Surrogate-model predictions

{"formula": "P3121 BaZnO2(10-10) on Pm-3m RbAu(110)", "xc": "ML-predicted r2SCAN+rVV10", "work of interfacial separation [J/m²]": 0.89}
{"formula": "RhTe(10-10) (P63/mmc) on a SrNb2O6(010) (P21/c) substrate", "xc": "ML-predicted r2SCAN+rVV10", "remark": "this method failed a lab check: work of separation", "work of interfacial separation [J/m²]": 0.38}
{"formula": "P63/mmc Re(0001) on Fm-3m Fe3Al(100)", "xc": "ML-predicted r2SCAN+rVV10", "work of interfacial separation [J/m²]": 4.78}
{"formula": "Nb3Sn(111) (Pm-3n) on a BiI3(0001) (R-3) substrate", "xc": "ML-predicted r2SCAN+rVV10", "remark": "this method failed a lab check: work of separation", "work of interfacial separation [J/m²]": 1.3}